At the ML-r2SCAN level, NiRu2Cu [P4mm] shows a hyperbolic spectral bandwidth Δ(ħω) of 0.00 eV.

At the ML-r2SCAN level, La3PdPt2In3 [P-62m] shows a hyperbolic spectral bandwidth Δ(ħω) of 0.00 eV.

According to ML-r2SCAN+rVV10, CuSb2Te4 [Cmcm] has a hyperbolic spectral bandwidth Δ(ħω) of 0.00 eV.

According to ML-r2SCAN+rVV10, Tm6FeBi2 [P-62m] has a hyperbolic spectral bandwidth Δ(ħω) of 0.00 eV.

According to ML-r2SCAN, Hf4C3 [I4/mmm] has a hyperbolic spectral bandwidth Δ(ħω) of 0.00 eV.

At the ML-r2SCAN level, FeIr2Ga3 [R-3m] shows a hyperbolic spectral bandwidth Δ(ħω) of 0.00 eV.

At the ML-r2SCAN level, Cr3GaIr6Rh16 [Cm] shows a hyperbolic spectral bandwidth Δ(ħω) of 0.00 eV.

According to ML-r2SCAN+rVV10, Fe4SiTeI2 [P2/m] has a hyperbolic spectral bandwidth Δ(ħω) of 0.03 eV.

According to ML-r2SCAN, TiTa2NbB4 [Pmm2] has a hyperbolic spectral bandwidth Δ(ħω) of 0.00 eV.

At the ML-r2SCAN level, Ba2Pd6SnC [R-3m] shows a hyperbolic spectral bandwidth Δ(ħω) of 0.00 eV.

At the ML-r2SCAN level, Sr2HfRh3Sb4 [P-4m2] shows a hyperbolic spectral bandwidth Δ(ħω) of 0.00 eV.

At the ML-r2SCAN level, Pd3Ga2Au6 [I4/mmm] shows a hyperbolic spectral bandwidth Δ(ħω) of 0.00 eV.

According to ML-r2SCAN, MgBaAu2 [P4/mmm] has a hyperbolic spectral bandwidth Δ(ħω) of 0.00 eV.

According to ML-r2SCAN, Pb6Ge2BiSe3 [C2/m] has a hyperbolic spectral bandwidth Δ(ħω) of 0.00 eV.

According to ML-r2SCAN, SrGa3Ge [I4mm] has a hyperbolic spectral bandwidth Δ(ħω) of 0.12 eV.

At the ML-r2SCAN level, CoPdPt7 [Ama2] shows a hyperbolic spectral bandwidth Δ(ħω) of 0.00 eV.

According to ML-r2SCAN, CsAu2Zn [R-3m] has a hyperbolic spectral bandwidth Δ(ħω) of 0.26 eV.

According to ML-r2SCAN, YMgZn2Ga2 [P-3m1] has a hyperbolic spectral bandwidth Δ(ħω) of 0.00 eV.

At the ML-r2SCAN level, Sc6AuS4 [Cmcm] shows a hyperbolic spectral bandwidth Δ(ħω) of 0.00 eV.

According to ML-r2SCAN, SmIrPtSi2 [P4/nmm] has a hyperbolic spectral bandwidth Δ(ħω) of 0.00 eV.

According to ML-r2SCAN, Y2Pt3Ge [R-3m] has a hyperbolic spectral bandwidth Δ(ħω) of 0.00 eV.

At the ML-r2SCAN level, Y3Co2PdAl3 [P-62m] shows a hyperbolic spectral bandwidth Δ(ħω) of 0.00 eV.

According to ML-r2SCAN, BaCuSn [P2_1/c] has a hyperbolic spectral bandwidth Δ(ħω) of 0.00 eV.

According to ML-r2SCAN, LaRhIr [Cmcm] has a hyperbolic spectral bandwidth Δ(ħω) of 0.00 eV.